ML estimates (not first-principles results)

When Ru2Cu12FeGa10Mn5 (P3m1) is calculated with ML-r2SCAN, the ħω_p is 3.55 eV.
When BaSi in contact with BAs(110) is calculated with ML-r2SCAN, the interface energy per unit area is -0.19 J m⁻².
When a Li(100) (Im-3m) contact on GdTaO4(001) (P2/c) is calculated with ML-r2SCAN+rVV10 with HSE06 band edges (remark: this method failed a lab check; 4f levels left out), the Schottky barrier height for electrons is 0.55 eV.
When amorphous Y65Ge21B14 oxide is calculated with ML-r2SCAN+rVV10 (remark: a learned potential made the glass), the energy of formation from the elements is -3.25 eV per atom.
We ran ML-r2SCAN+rVV10 on amorphous Zn51Te34Ga15 oxide (remark: a learned potential made the glass) and found that its Young's modulus of elasticity is 64 GPa.
When a-Zr0.57Ta0.34Hf0.09O2.17 is calculated with ML-r2SCAN with HSE06's shift (remark: a learned potential made the glass; this method failed a lab check), the estimated Tauc gap is 4.85 eV.
We ran ML-r2SCAN+rVV10 on a dilute Si solute in As (R-3m) and found that its solution enthalpy referenced to the pure solute element is 0.36 eV.
When Na3Sr2RuO6 (C2/m) is calculated with ML-r2SCAN, the CBM effective mass is 11.2 m_0.
When Cu3Au(111) on V2C(111) (ζ-Fe2N structure) is calculated with ML-r2SCAN+rVV10 (remark: this method failed a lab check), the ideal work of separation is 3.02 J m⁻².
When Hg0.375Cd0.625S0.0625Se0.9375/MgS0.3125Se0.6875 on InP(001) is calculated with ML-HSE06 + spin-orbit coupling (remark: this method failed a lab check), the barrier height for holes going from Hg0.375Cd0.625S0.0625Se0.9375 to MgS0.3125Se0.6875 is 1.18 eV.
We ran ML-r2SCAN on Sc3CoC4 in contact with ZnS(001) and found that its interface energy per unit area is -0.92 J m⁻².
When AuGa2 in contact with ZnSe(001) is calculated with ML-r2SCAN, the interface energy per unit area is 0.58 J m⁻².
When a-Ba0.65Zn0.35O is calculated with ML-r2SCAN+rVV10 (remark: a learned potential made the glass), the energy of formation from the elements is -2.42 eV per atom.
When Y4AsSe3 (Pm-3m) is calculated with ML-r2SCAN, the bulk modulus is 84 GPa.
When the (010) surface plane of Ta9ZnS16 (Pc) is calculated with ML-r2SCAN, the r²SCAN ΔE_ads(N) is -0.52 eV.
We ran ML-DD-RSH-CAM on the point defect Cr_Al in AlN (P63mc) (remark: further charges may be stable) and found that its acceptor ionization energy (-1/0) is 4.04 eV.
When PtPb4 in contact with c-BN(001) is calculated with ML-r2SCAN, the interface energy per unit area is 4.92 J m⁻².
When amorphous Ge22Si5Se73 is calculated with ML-r2SCAN with HSE06's shift (remark: a learned potential made the glass; this method failed a lab check), the estimated Tauc gap is 1.74 eV.
We ran ML-r2SCAN, quasi-harmonic to first order on Ir4Ni4Y3 (Immm) and found that its mean linear thermal expansion coefficient at 300 K from r2SCAN is 9.1 ppm/°C.
When an isolated Mn solute atom in ω-Hf is calculated with ML-r2SCAN, the solution enthalpy referenced to the pure solute element is 0.48 eV.
When Ca in Cu at 800 K is calculated with ML-r2SCAN, the Gibbs free energy of grain boundary segregation is -1.33 eV.
When W3Be on amorphous ZrO2 with 2 O/nm² between them is calculated with ML-r2SCAN (remark: a learned potential made the glass), the W_sep (unrelaxed) is 3.32 J m⁻².
We ran ML-r2SCAN+rVV10 with HSE06 band edges on a SiO2(001) (P41212)/SrZn2P2(0001) (P-3m1) junction and found that its barrier height for holes going from SiO2 to SrZn2P2 is -3.71 eV.
When the point defect N_i in ScGaN2 (Cm) is calculated with ML-HSE06 (remark: further charges may be stable), the donor level (0/+1) above Ev is 1.27 eV.